1. mercury beryllium selenide (HgBeSe2) in P41212: ML-r2SCAN and r2SCAN+rVV10 electronic permittivity 7.7